1T-TaS2 contact to 1L Bi2Te3 by ML-r2SCAN+rVV10 with HSE06 band edges (remark: this method failed a lab check) -> electron barrier 0.06 eV
Rh (100) contact to 1L HfS2 by ML-r2SCAN+rVV10 with HSE06 band edges (remark: this method failed a lab check) -> electron barrier 0.60 eV
AuIn2 (111) contact to 1L BiOCl by ML-r2SCAN+rVV10 with HSE06 band edges (remark: this method failed a lab check) -> electron barrier -0.29 eV
Co (10-10) contact to 1L arsenene by ML-r2SCAN+rVV10 with HSE06 band edges (remark: this method failed a lab check) -> electron barrier 0.82 eV
NbN (100) contact to 1L GeS by ML-r2SCAN+rVV10 with HSE06 band edges (remark: this method failed a lab check) -> electron barrier 0.57 eV
monolayer SnSe2 on ZrSiS by ML-r2SCAN+rVV10 with HSE06 band edges (remark: this method failed a lab check) -> electron barrier 0.21 eV
Zr (10-10) contact to 1L PtS2 by ML-r2SCAN+rVV10 with HSE06 band edges (remark: this method failed a lab check) -> electron barrier 1.99 eV
Ni (100) contact to 1L MoS2 by ML-r2SCAN+rVV10 with HSE06 band edges (remark: this method failed a lab check) -> electron barrier 0.82 eV
Sn (100) contact to 1L PtSe2 by ML-r2SCAN+rVV10 with HSE06 band edges (remark: this method failed a lab check) -> electron barrier 0.71 eV
Cu (110) contact to 1L PdS2 by ML-r2SCAN+rVV10 with HSE06 band edges (remark: this method failed a lab check) -> electron barrier 0.57 eV
Zr (0001) contact to 1L SnSe2 by ML-r2SCAN+rVV10 with HSE06 band edges (remark: this method failed a lab check) -> electron barrier 0.60 eV
monolayer α-In2Se3 (octahedral In down) on Pb(111) by ML-r2SCAN+rVV10 with HSE06 band edges (remark: this method failed a lab check) -> electron barrier -0.53 eV
Tl (10-10) contact to 1L HfSe2 by ML-r2SCAN+rVV10 with HSE06 band edges (remark: this method failed a lab check) -> electron barrier 0.18 eV
monolayer BiOCl on HfTe2 by ML-r2SCAN+rVV10 with HSE06 band edges (remark: this method failed a lab check) -> electron barrier 0.19 eV
monolayer h-BN on Sn(100) by ML-r2SCAN+rVV10 with HSE06 band edges (remark: this method failed a lab check) -> electron barrier 2.83 eV
Ru (11-20) contact to 1L PtTe2 by ML-r2SCAN+rVV10 with HSE06 band edges (remark: this method failed a lab check) -> electron barrier 1.21 eV